Approximate values from a learned model.

[ML-r2SCAN] K2CuCrSe4 in No. 70, (111) face: surface energy = 0.2 J/m²
[ML-r2SCAN with HSE06 band edges] TmCrO4F in No. 12, Cr(Tm) (remark: further charges may be stable; 4f levels left out): transition level above valence band (+1/0) = 1.5 eV
[ML-HSE06] amorphous Ge15As15Te37Se33 (remark: a learned potential made the glass): estimated gap without tail states = 1.7 eV
[ML-r2SCAN] K4La3PuO8 in No. 166: hole mass = 26 m_e